Compound; Symmetry; System; Theory; E_form [eV]
CoCu2S4Si; Pmn21, #31; neutral sulfur vacancy, S-rich; ML-DFT (r2SCAN); 3.1
Ba2ZnMnO5; Pmc21; neutral O vacancy, O-rich; ML-r2SCAN+U; 2.4
InNaPd3Sn; P3m1, #156; neutral palladium vacancy, Pd-rich; ML-DFT (r2SCAN); 0.9
CdInMg5NaO8; P1, #1; neutral oxygen vacancy, O-rich; ML-DFT (r2SCAN); 4.8
BN4Zr5; Cmcm, #63; neutral boron vacancy, B-rich; ML-DFT (r2SCAN); 1.7
boron arsenate (BAsO4); I-4, #82; neutral oxygen vacancy, O-rich; ML-DFT (r2SCAN); 2.7
Hf7La2Mo2O23; Pm, #6; neutral lanthanum vacancy, La-rich; ML-DFT (r2SCAN); 13.4
MnN4Sr3; Pmn21, #31; neutral nitrogen vacancy, N-rich; ML-DFT (r2SCAN); 1.0
Co3Fe5; P4/mbm, #127; neutral cobalt vacancy, Co-rich; ML-DFT (r2SCAN); 2.4
La4Mg4Mn2N10Te; Pmn21, #31; neutral nitrogen vacancy, N-rich; ML-DFT (r2SCAN); 0.9
Na3CeBi2Se6; C2/m; neutral Se vacancy, Se-rich; ML-r2SCAN+rVV10; 2.9
BeCu2GeSe4; I-4, #82; neutral copper vacancy, Cu-rich; ML-DFT (r2SCAN); 0.3
GaHfPd2; P63/mmc, #194; neutral hafnium vacancy, Hf-rich; ML-DFT (r2SCAN); 3.6
As3C2HfMg9N7; R3m, #160; neutral magnesium vacancy, Mg-rich; ML-DFT (r2SCAN); 2.6
ZrMnGe; P4/nmm; neutral Ge vacancy, Ge-rich; ML-DFT (r2SCAN); 3.4
Sc5Mn3Cr4Fe2Ir6; Pc; neutral Mn vacancy, Mn-rich; ML-DFT (r2SCAN); 1.5